Rough figures, taken from calculations and perturbed at random.

For a pair made of a substitutional nitrogen impurity at the carbon site and a substitutional phosphorus impurity at the carbon site in 4H-SiC, approximate r2SCAN gives the donor level (+/0) above E_v as 2.48 eV.
For amorphous Ta0.7Y0.3O1.6N0.4 on GaN (remark: a learned potential made the glass), we find the approximate r2SCAN with hybrid band edges valence band offset (barrier for holes) to be about 0.20 eV.
Using approximate r2SCAN, we find that the E(d = 4.52 Å) − E(nearest pair) for q = -2 (lowest found) for a pair made of a substitutional nitrogen impurity at the oxygen site and a substitutional scandium impurity at the zirconium site in monoclinic ZrO2 is -0.25 eV.
The short answer is that the approximate HSE06 energy difference ΔE for As-site substitution in the first GaAs atomic layer, measured from the main interface site for Te incorporated on As or P sites at the In0.5Ga0.5P/GaAs(001) heterojunction interface (1.56 x 10^14 cm^-2) is about -0.02 eV.
Within the approximate r2SCAN+rVV10 with HSE06 band edges approximation, the conduction band offset E_c(BAs) − E_c(OsSi) for the cubic BAs (110)/cubic OsSi (110) heterointerface takes the value 0.28 eV.
For v_Ru-mediated Co_Ru diffusion in Ru, we find the approximate r2SCAN solute-vacancy binding energy (positive = attractive) to be about 0.12 eV.
The approximate r2SCAN+rVV10 unrelaxed W_sep for the VTe2/ML WSSe (Se side down) junction is 0.0 J/m^2.
Based on approximate r2SCAN, the three-dimensional diffusion barrier (upper limit) for Pd migration by the interstitial mechanism in HfO2 (Pca21, polar orthorhombic, charge +2) is estimated at 3.69 eV.
As for the ZrSiSe/ML MoSi2N4 junction, the unrelaxed W_sep with approximate r2SCAN+rVV10 comes out at 1.0 J/m^2.
Within the approximate r2SCAN approximation, the most negative segregation energy for Ag alloyed with Tc (T = 550 K) takes the value about -0.26 eV.
Method: approximate r2SCAN+rVV10 with HSE06 band edges; property: p-type barrier height; structure: Pa-3 CuS2(100) on P-3m1 CaZn2As2(10-11) (remark: this method failed a lab check: a barrier's change between two metals on one substrate); value: about -0.52 eV.
